Estimates, from a fitted model

compound | ML-estimated bulk modulus [GPa]
NiO2 | 75
InB2 | 130
DyB7BrO15 | 49
HgFeSe2O6 | 46
MoLu2O6 | 140
Mn3.9Sn0.1 | 130
Cr2VO4 | 170
CaSi2Pt2 | 140
Cu2Br2O | 25
Hf(CrO4)2 | 60
Ru4Ir | 320
BaTi(GeO3)3 | 100
AsSr | 46
Bi2ZnSe4O12 | 37
Cu5Ca3Se8 | 54
Ga4V6CaO22 | 80